# Learned estimates of DFT results for possibly hypothetical materials (not first-principles results)

crystal  functional  remark  work of separation [J/m²]
Cmcm Ta3N5(110) on F-43m ZnS(100)  ML-r2SCAN+rVV10  this method failed a lab check  1.10
monoclinic CuAl (001) with a tetragonal VNi3 (001) overlayer  ML-r2SCAN+rVV10  this method failed a lab check  4.40
anti-K2NiF4-type Ca4Bi2O (001) with a monoclinic CuAl (001) overlayer, lattice match 2  ML-r2SCAN+rVV10  this method failed a lab check  1.28
tetragonal AgYTe2 (100) with a cubic VFeSb (110) overlayer  ML-r2SCAN+rVV10  this method failed a lab check  1.46
loellingite FeAs2 (010) with a face-centered cubic Au (100) overlayer, lattice match 2  ML-r2SCAN+rVV10  this method failed a lab check  1.68
monoclinic SrBi2O4 (100) with a TaN (10-11) (P-62m) overlayer  ML-r2SCAN+rVV10  this method failed a lab check  1.20
Pm-3m Pd3Sn(110) on Cm AlGa3N4(010) [wurtzite (11-20)]  ML-r2SCAN+rVV10  this method failed a lab check  1.98
trigonal ZrSe2 (0001) with an orthorhombic IrGe (011) overlayer  ML-r2SCAN+rVV10  this method failed a lab check  0.62
orthorhombic inverse perovskite Sr3SiO (100) with a cubic PbS (110) overlayer  ML-r2SCAN+rVV10  this method failed a lab check  1.37
1T-PtTe2 (0001) with a TiAl3-type NbGa3 (001) overlayer  ML-r2SCAN+rVV10  this method failed a lab check  1.23
tetragonal BaHfN2 (001) with a cubic LaSn3 (110) overlayer  ML-r2SCAN+rVV10  this method failed a lab check  1.05
orthorhombic La2TiO5 (100) with a marcasite-type OsSb2 (101) overlayer  ML-r2SCAN+rVV10  this method failed a lab check  1.10
rhombohedral KErTe2 (0001) with a cubic ZnGa2O4 (110) overlayer  ML-r2SCAN+rVV10  this method failed a lab check  0.58
Pm-3m ScPt(111) on F-43m AlP(100), fit 2  ML-r2SCAN+rVV10  this method failed a lab check  2.63
RuZrO4 (110) (P-1) [baddeleyite (110)] with an orthorhombic perovskite BaPbO3 (110) overlayer  ML-r2SCAN+rVV10  this method failed a lab check  2.08
Cmc21 WP2(021) on I4/mcm W5Si3(110)  ML-r2SCAN+rVV10  this method failed a lab check  3.46
tetragonal BaCu2O2 (112) with a rhombohedral MgAl2Se4 (0001) overlayer  ML-r2SCAN+rVV10  this method failed a lab check  0.37
rhombohedral PdCoO2 (0001) with a tetragonal TiAl (001) overlayer  ML-r2SCAN+rVV10  this method failed a lab check  6.74
orthorhombic CaBr2 (010) with a hexagonal Ti2InN (0001) overlayer  ML-r2SCAN+rVV10  this method failed a lab check  0.91
P42/mnm FeGa3(001) on P4/mbm Mo3B2(100)  ML-r2SCAN+rVV10  this method failed a lab check  4.34
tetragonal La2Pd2O5 (111) with a hexagonal ZnS (10-10) [4H polytype] overlayer  ML-r2SCAN+rVV10  this method failed a lab check  1.15
B1 MgO (100) with a cubic LaSe (100) overlayer  ML-r2SCAN+rVV10  this method failed a lab check  0.47
tetragonal AlInP2 (112) [zincblende (110)] with a trigonal Ta2C (10-10) overlayer  ML-r2SCAN+rVV10  this method failed a lab check  3.22
trigonal SiO2 (10-11) with a tetragonal Hf5Te4 (100) overlayer, lattice match 3  ML-r2SCAN+rVV10  this method failed a lab check  1.54
SiO2 (101) (I-42d) with an orthorhombic Cr3C2 (001) overlayer  ML-r2SCAN+rVV10  this method failed a lab check  2.63
Fm-3m Pb(111) on C2/m As2Te3(100)  ML-r2SCAN+rVV10  this method failed a lab check  0.44
Fm-3m CaO(100) on C2/c GdNbO4(110)  ML-r2SCAN+rVV10  this method failed a lab check  1.14
B1 LiF (100) with a cubic VH2 (111) overlayer  ML-r2SCAN+rVV10  this method failed a lab check  0.33
tetragonal Ga2AsP (100) [zincblende (110)] with a hexagonal YGa2 (10-11) overlayer  ML-r2SCAN+rVV10  this method failed a lab check  1.51
monoclinic InTaO4 (110) with a hexagonal SrAg5 (0001) overlayer  ML-r2SCAN+rVV10  this method failed a lab check  1.42
cubic GaN (100) with a hexagonal Sm (0001) overlayer  ML-r2SCAN+rVV10  this method failed a lab check  4.67
P63/mcm Hf5Si3(10-10) on P63/mmc Ti(0001)  ML-r2SCAN+rVV10  this method failed a lab check  4.28